# Properties predicted by machine learning for real and hypothetical materials (not first-principles results)

[ML-r2SCAN] Zr₆NiZn₅ (space group R-3m, #166): plasma frequency = 1.98 eV